1. tetragonal CaBeC₂N₄ in I4̄: ML-r²SCAN+rVV10 modulus of rigidity 24 GPa